A machine-learned model estimated all of the following values to approximate the stated functional; they are not calculations or measurements. Some random noise has been added.

The segregation energy (best interface site versus semiconductor bulk, negative values favour pile-up) for an interstitial Nb atom at the junction of Yb3Ge5 (AlB2 type with ordered vacancies) and Si(111) (remark: an idealized interface), according to surrogate r2SCAN, is -0.88 eV.
For the relaxed separation work (lower of the values for leaving the impurity on the film or on the substrate) of Si3N4(0001) (β-silicon nitride structure) coated with Rh(001), with 0.87 ML of H at the boundary (remark: this method failed its lab check), surrogate r2SCAN+rVV10 yields about 1.4 J/m².
In this work, the interface segregation energy for Li at an interstitial site at the junction of amorphous Sc2O3 and Si3Ge(001) (remark: an idealized interface; a learned potential made the glass) at the surrogate r2SCAN level is -2.1 eV.
Result for wurtzite GaN with the S_N substitutional defect sitting right next to H at a site normally held by N, surrogate HSE06 level, pair binding energy (energy of the isolated neutral defects minus that of the neutral pair): 2.2 eV.
System: an interface between IrO2 and Si(001) containing one Nb atom in an interstitial position (remark: an idealized interface); functional: surrogate r2SCAN; segregation energy (energy change on moving the dopant from inside the semiconductor to its most stable interface site): -2.36 eV.
The surrogate HSE06 binding energy for the Na_Ge substitutional defect and the Cu-on-Si substitution on neighbouring sites in SiGe (remark: all defects neutral) is 2.0 eV.
What does surrogate r2SCAN give for the segregation energy (negative when the best interface site is more stable than a site inside the semiconductor) of the Ni3Sb/Si(111) heterointerface hosting the Ge_Si substitutional defect (remark: an idealized interface)? -0.48 eV.
With surrogate r2SCAN+rVV10, the work of separation (relaxed, with the impurity staying on whichever surface gives the lower energy) for the Au(111)/C40-type VSi2(0001) boundary decorated with 11.3 F atoms per square nanometre (remark: this method has passed no lab check, and failed one on pairs that react) is 0.45 J/m2.
Question: For the Ta_Si substitutional defect and the Fe interstitial on neighbouring sites in silicon, what is the binding energy (separated minus paired, all defects neutral) in surrogate HSE06? Answer: 1.6 eV.
The surrogate r2SCAN result for the segregation energy per dopant atom of an extra Mn atom between lattice sites at the interface of Si(001) with an overlayer of amorphous In0.9P0.1O1.6 (remark: an idealized interface; a learned potential made the glass) is -0.2 eV.
